Approximate values: calculated results with some random noise added.

When P(010) (Cmce) on top of Bi2Se3(0001) (R-3m) is treated with approximate r²SCAN+rVV10 with HSE06 band edges, the conduction offset (film less substrate) is 1.2 eV.
For interstitial H (H_i) diffusion in silicon nitride (#176, β-phase, -1 charge state), the migration barrier (along [0 0 1]) expected from approximate HSE06 hybrid DFT is about 0.55 eV.
Using approximate r²SCAN (VASP, relaxed, spin orbit: False), we find that the shift of the electron barrier for the tin impurity in a cavity of the amorphous Ti0.50Si0.50 overlayer at its contact with the silicon substrate (site 2, neighbouring 2 Ti and 7 Si, sample 25) is 0.05 eV.
The migration barrier (in all three dimensions) for Mn migration by the interstitial mechanism in ZnSe (F-43m, zinc-blende, charge +2, unpaired electrons: 5), according to approximate r2SCAN meta-GGA, is 1.09 eV.
Based on approximate HSE06 hybrid DFT, the transition level below conduction band (-1/-2) for Zr replacing Al next to Hf replacing Al (Zr_Al–Hf_Al) in alpha-aluminum oxide (#167) is estimated at 0.3 eV.
In approximate r2SCAN meta-GGA, the segregation energy at the deepest site associated with ruthenium containing dissolved gold at 900 kelvin is -0.75 eV.
If you need the transition level below conduction band (+1/-1) for C on O's site next to F on O's site in HfZrO4 (Pc, an ordered alloy), approximate HSE06 hybrid DFT gives 2.96 eV.
With the approximate HSE06 hybrid DFT functional, the binding energy (positive if they attract) (between neutral defects) for Sn replacing In next to C replacing As (Sn_In–C_As) in CuAu-I ordered InGaAs2 (#115, modeled as an ordered alloy) works out to about 0.7 eV.
Approximate r2SCAN meta-GGA | N replacing O next to Al replacing Si (N_O–Al_Si) in hafnon (hafnium silicate) | lowest energy found relative to the nearest pair (charge -2, 3.53 Å apart) | about -0.49 eV
Property: transition level above valence band (+2/+1); system: interstitial H next to Fe replacing Ga (H_i–Fe_Ga) in β-gallium(III) oxide; approximate HSE06 hybrid DFT value: 0.18 eV.
With approximate HSE06 hybrid DFT, the binding energy (positive if they attract) (between neutral defects) for Al on Ti's site next to Mg on Ti's site in rutile TiO2 (P42/mnm) (remark: sensitive to the host's soft mode) is 0.40 eV.
[approximate r²SCAN (Ansatz, on VASP's structure, k points: 4)] The segregation energy from the bulk for Ga for Si in plane 1 (site 1, with 2 Ge and 2 Si as neighbours) at a contact of amorphous Ti0.50(Si,Ge)0.50 on Si0.5Ge0.5, sample 13 is -0.11 eV.
Approximate r2SCAN meta-GGA predicts the segregation energy (from the interior of In0.5Ga0.5As) for substitutional Fe on the Ga or In site at the In0.5Ga0.5As/InP(001) heterointerface (1.43·10¹⁴ at./cm²) to be about -0.06 eV.
[approximate HSE06 with spin–orbit coupling] The hole barrier from the first layer into the second for a ZnSe/Zn0.375Cd0.625S heterostructure grown on ZnSe(001) is 0.62 eV.
What does approximate HSE06 hybrid DFT give for the transition level above valence band (+2/+1) of an O monovacancy next to an O monovacancy (V_O–V_O) in zircon-type hafnium silicate? 2.8 eV.
